## Mg2VCrB2 (P21/c), (010) surface
ML-LDA results
surface energy per unit area: 1.1 J/m2